Estimates, from a fitted model

ML-estimated transverse sound velocity [m/s]:
Hf<sub>5</sub>Sb<sub>3</sub>: 2047
K8Hg16.29Cu1.71Sb28 (Pm-3n): 1438
Cu<sub>6</sub>Mo<sub>4</sub>P<sub>6</sub>O<sub>33</sub>: 2913
Ca<sub>2</sub>ZnSb<sub>2</sub>: 2368
MnTe<sub>1.8</sub>Se<sub>0.2</sub>: 2002
Na<sub>3</sub>ZrBi<sub>2</sub>: 1716
LuNi0.9Co0.1Sb: 2576
SrLa<sub>2</sub>I<sub>8</sub>: 1446
CdMg<sub>0.4</sub>Ca<sub>0.6</sub>Si<sub>2</sub>P<sub>4</sub>: 3346
LaPtGa2: 2002
Mg<sub>2</sub>Ge<sub>0.11</sub>Si<sub>0.33</sub>Sn<sub>0.55</sub>Bi<sub>0.01</sub>: 3458
Cl2INaPb: 1367
BiBr<sub>2</sub>Cl: 1222
LaGd<sub>7</sub>S<sub>12</sub>: 2519
Zn<sub>0.74</sub>Fe<sub>0.18</sub>Mg<sub>0.072</sub>Pb<sub>0.008</sub>Al<sub>1.99</sub>O<sub>4</sub>: 4766
ZnGaAlSe4: 2369
Sr<sub>10</sub>SiMo<sub>3</sub>N<sub>14</sub>: 2822
Ti<sub>2</sub>BO: 5292
Ti3Bi2: 2011
Ba<sub>9</sub>Ga<sub>9</sub>W<sub>3</sub>N<sub>19</sub>: 2757
LaCoSb (F-43m): 2152
Ni<sub>0.05</sub>Ti<sub>0.06</sub>Zr<sub>0.94</sub>Te<sub>3</sub>: 1740
Ba<sub>2</sub>MgSb<sub>2</sub>: 1915